Surrogate-model predictions

- wurtzite GaN, nearest-neighbor pair of sodium substituting for gallium and substitutional fluorine on the nitrogen sublattice: estimated HSE06 (remark: shallow levels aren't counted) position of the +1/0 level above the VBM 0.3 eV
- ZnSe (F-43m), arsenic migration by the interstitial mechanism, zinc-blende, charge +2: ML-estimated r2SCAN kinetic barrier to long-range diffusion 0.64 eV
- α-quartz SiO2, Li at an interstitial site and an extra O atom between lattice sites on neighbouring sites: surrogate HSE06 binding energy for Li_i(+1) + O_i(-1) → Li_i–O_i(0) 1.67 eV
- Ge (Fd-3m), Si_Ge-V_Ge pair [-1], diamond-cubic: ML-predicted r2SCAN hopping barrier for long-range diffusion 1.09 eV
- ZrO2, mobile interstitial Mo [+6], tetragonal: ML-estimated r2SCAN rate-limiting migration barrier 3.14 eV
- anatase TiO2, single Ga atom replacing Ti directly beside Ge at a site normally held by Ti: ML-HSE06 binding energy for all-neutral constituents 0.12 eV
- fluorite CaF2, Sn on the Ca sublattice and the Cl-on-F substitution on neighbouring sites: ML-predicted HSE06 fixed-charge binding energy (q = +2) 1.04 eV
- GeO2 (P3121), N migration by the interstitial mechanism, α-quartz, charge -3: ML-estimated r2SCAN energy barrier for diffusion (excluding formation) 1.59 eV
- YOF (R-3m), migration of interstitial Fe, rhombohedral, charge 0: ML-estimated HSE06 migration energy 1.7 eV
- C (Fd-3m), complex of an extra, interstitial C atom and interstitial Co: ML-predicted HSE06 (remark: shallow levels aren't counted) location of ε(+1/0) above the valence band edge 2.39 eV
- β-Ga2O3 (C2/m), In on Ga's site next to interstitial Na: ML-estimated HSE06 E_B (neutral) 0.05 eV
- HfZrO4 (Pc), 1NN complex of Hf occupying one Zr site with Y substituting for Hf, an ordered alloy: estimated HSE06 binding energy (positive if they attract) (Hf_Zr(0) + Y_Hf(+1) → Hf_Zr–Y_Hf(+1)) 0.13 eV